ML estimates for known or invented materials (not calculations):

YPt2 on BP(001) | ML-r²SCAN | interface energy: 0.79 J/m²
Br/Si(110) stack | ML-r²SCAN | interface energy: -0.26 J/m²
La3Se4/CdZnTe2(001) stack | ML-r²SCAN | interface energy: 0.10 J/m²
NiAl on AlP(110) | ML-r²SCAN | interface energy: 1.43 J/m²
TiGa3/ZnS(001) stack | ML-r²SCAN | interface energy: 0.75 J/m²
ErPt3/α-Ga2O3(0001) stack | ML-r²SCAN | interface energy: 0.12 J/m²
HfNi2Ga/4H-SiC(000-1) stack | ML-r²SCAN | interface energy: 1.42 J/m²
Nb6C5 on InAlP2(110) | ML-r²SCAN | interface energy: 1.09 J/m²
TiNi2Ga/α-Ga2O3(11-20) stack | ML-r²SCAN | interface energy: -1.10 J/m²
RhIn/H-terminated diamond(111) stack | ML-r²SCAN | interface energy: -0.04 J/m²
HfW2/BP(001) stack | ML-r²SCAN | interface energy: 1.17 J/m²
LaB6/InAlP2(110) stack | ML-r²SCAN | interface energy: 1.16 J/m²